## Fr2RbKCl4 (space group P2/m)
ML-r²SCAN+rVV10 results
hole effective mass mh*: 3.4 mₑ

## Pd, In in dilute solid solution
ML-DFT-r2SCAN results
solution energy referenced to the solute's elemental chemical potential: -2.00 eV

## tetragonal V₃MnPd₁₂ (space group P4/mmm, No. 123)
ML-DFT-r2SCAN results
ΔEf: -0.30 eV atom⁻¹

## InSeS (space group P21/c)
ML-r²SCAN+rVV10 results
G: 16.5 GPa

## Hg0.6875Cd0.3125Te/Zn0.375Mg0.625Te on GaSb(001)
ML-HSE06 + SOC results
remark: this method failed a lab check
conduction-band offset (Zn₀.₃₇₅Mg₀.₆₂₅Te minus Hg₀.₆₈₇₅Cd₀.₃₁₂₅Te): 1.51 eV

## hexagonal ZnSc₄N₃(101̄0) slab (space group P6₃/mmc, No. 194)
ML-RPBE results
DFT (RPBE) adsorption energy for H*: -0.78 eV

## P63/mmc WSe2(0001) on I41/a SrZnF4(001)
ML-r²SCAN+rVV10 with HSE06 band edges results
valence-band offset (WSe₂ minus SrZnF₄): 4.88 eV

## amorphous Ta48Si27Y25 oxynitride with 35% N
ML-DFT-r2SCAN results
remark: a learned potential made the glass
estimated electronic band gap taking tail states into account: 2.75 eV

## hexagonal SrGa₂As₂O (space group P6₃mc, No. 186)
ML-DFT-r2SCAN results
hole effective mass mh*: 0.48 mₑ

## a-(SiO₂)₀.₈₃(Ta₂O₅)₀.₀₉₉(Nb₂O₅)₀.₀₇
ML-r²SCAN with HSE06's shift results
remark: a learned potential made the glass; this method failed a lab check
estimated optical gap E_opt from Tauc extrapolation: 4.96 eV

## tetragonal Ba₂Co₂OTe₂F₂ (space group I4/mmm, No. 139), Baᵢ migration, ion charge: 2, path: the easiest
ML-r²SCAN on a learned potential's paths results
diffusion barrier: 0.82 eV

## nickel in tantalum at 650 K
ML-DFT-r2SCAN results
Gibbs energy of GB segregation: -1.31 eV

## MoSSe monolayer (S side down) contacted by NbS₂
ML-r²SCAN+rVV10 with HSE06 band edges results
remark: this method failed a lab check
n-type Schottky barrier: 1.55 eV

## magnesium in nickel at 400 K
ML-DFT-r2SCAN results
Gibbs energy of GB segregation: -0.61 eV

## monoclinic Rb₆Na₃Nb₂PO₁₂ (space group Cc, No. 9)
ML-DFT-r2SCAN results
remark: without LO-TO splitting
highest-frequency Γ mode without LO–TO splitting: 970 cm⁻¹

## LaₓY₁₋ₓScO₃ (x = 0.5)/BiAlO₃ heterojunction on YLuO₃(001)
an ML model of a dielectric-dependent hybrid + SOC results
remark: this method failed a lab check
conduction-band offset (BiAlO₃ minus La₀.₅Y₀.₅ScO₃): -2.82 eV